Task: estimate the ML-r²SCAN+rVV10 with HSE06 band edges result for the Pd(001)/ZnGa<sub>2</sub>O<sub>4</sub>(001) interface.
Answer: Schottky barrier height for electrons 1.61 eV

Task: estimate the ML-r²SCAN+rVV10 with HSE06 band edges result for the NiAl(110)/rutile-structured TiO<sub>2</sub>(101) interface.
Answer: Schottky barrier height for electrons 0.39 eV

Task: estimate the ML-r²SCAN+rVV10 with HSE06 band edges result for the In(101)/AlF<sub>3</sub>(10−10) interface.
Answer: Schottky barrier height for electrons 1.68 eV

Task: estimate the ML-r²SCAN+rVV10 with HSE06 band edges result for the Ir(001)/InTaO<sub>4</sub>(−111) interface.
Answer: Schottky barrier height for electrons 2.36 eV

Q: What does ML-r²SCAN+rVV10 with HSE06 band edges give for Pb(111) on CaF2(111) (fluorite structure)?
A: The Schottky barrier height for electrons is 3.60 eV.

Q: What does ML-r²SCAN+rVV10 with HSE06 band edges give for Sb(0001) on MgGa2O4(001) (spinel structure)?
A: The Schottky barrier height for electrons is 1.91 eV.

Task: estimate the ML-r²SCAN+rVV10 with HSE06 band edges result for the Al(001)/NaTaO<sub>3</sub>(120) interface.
Answer: Schottky barrier height for electrons -0.17 eV

Task: estimate the ML-r²SCAN+rVV10 with HSE06 band edges result for the CuZn(110)/ThO<sub>2</sub>(110) interface.
Answer: Schottky barrier height for electrons 3.17 eV

Q: What does ML-r²SCAN+rVV10 with HSE06 band edges give for CuPd(110) on BeO(10−10) (wurtzite structure)?
A: The Schottky barrier height for electrons is 5.64 eV.

Q: What does ML-r²SCAN+rVV10 with HSE06 band edges give for the W(110)/ZnWO<sub>4</sub>(010) interface?
A: The Schottky barrier height for electrons is 0.36 eV.

Task: estimate the ML-r²SCAN+rVV10 with HSE06 band edges result for Ni(111) on NaF(001) (rock salt structure).
Answer: Schottky barrier height for electrons 4.02 eV

Q: What does ML-r²SCAN+rVV10 with HSE06 band edges give for the Au(111)/CaSnO<sub>3</sub>(001) interface?
A: The Schottky barrier height for electrons is 1.32 eV.

Q: What does ML-r²SCAN+rVV10 with HSE06 band edges give for the Os(0001)/YTaO<sub>4</sub>(010) interface?
A: The Schottky barrier height for electrons is 1.35 eV.

Task: estimate the ML-r²SCAN+rVV10 with HSE06 band edges result for the Au(111)/Ti-terminated CaTiO<sub>3</sub>(010) interface.
Answer: Schottky barrier height for electrons 1.00 eV

Q: What does ML-r²SCAN+rVV10 with HSE06 band edges give for Fe(110) on BeAl2O4(100) (olivine structure)?
A: The Schottky barrier height for electrons is 4.70 eV.

Q: What does ML-r²SCAN+rVV10 with HSE06 band edges give for the Pt<sub>3</sub>Sn(111)/MgO(001) interface?
A: The Schottky barrier height for electrons is 4.05 eV.

Task: estimate the ML-r²SCAN+rVV10 with HSE06 band edges result for the Pt(111)/Bi<sub>2</sub>O<sub>3</sub>(−101) interface.
Answer: Schottky barrier height for electrons 2.04 eV

Task: estimate the ML-r²SCAN+rVV10 with HSE06 band edges result for the Rh(001)/SnO(001) interface.
Answer: Schottky barrier height for electrons 0.06 eV

Q: What does ML-r²SCAN+rVV10 with HSE06 band edges give for the Al<sub>3</sub>Sc(111)/rutile-structured SiO<sub>2</sub>(110) interface?
A: The Schottky barrier height for electrons is 3.18 eV.

Task: estimate the ML-r²SCAN+rVV10 with HSE06 band edges result for the CuAu(101)/YAlO<sub>3</sub>(001) interface.
Answer: Schottky barrier height for electrons 3.84 eV

Q: What does ML-r²SCAN+rVV10 with HSE06 band edges give for the V(110)/LaAlO<sub>3</sub>(10−14) interface?
A: The Schottky barrier height for electrons is 1.05 eV.

Q: What does ML-r²SCAN+rVV10 with HSE06 band edges give for the Os(0001)/Y<sub>2</sub>SiO<sub>5</sub>(001) interface?
A: The Schottky barrier height for electrons is 3.58 eV.

Task: estimate the ML-r²SCAN+rVV10 with HSE06 band edges result for Mg(0001) on CdF2(110) (fluorite structure).
Answer: Schottky barrier height for electrons -0.16 eV

Q: What does ML-r²SCAN+rVV10 with HSE06 band edges give for the Tl(0001)/NaTaO<sub>3</sub>(001) interface?
A: The Schottky barrier height for electrons is 0.10 eV.